Formula, Space group, Functional, Remark, Result
monoclinic ordered Mg₀.₅Zn₀.₅Sn₀.₅Ge₀.₅N₂(010) surface, "Pc, monoclinic", ML-DFT-r2SCAN, -, IP 5.19 eV
monoclinic Zr₃TaN₄(001) surface, "C2/m, monoclinic", ML-DFT-r2SCAN, -, specific surface energy 2.15 J/m²
tetragonal VKN₂(101) surface, "I4̄2d, tetragonal", ML-DFT-r2SCAN, -, IP 3.06 eV
Hf₂Cu contact on GaP (100), -, ML-r2SCAN with HSE06 band edges, this method failed a lab check, electron injection barrier 0.98 eV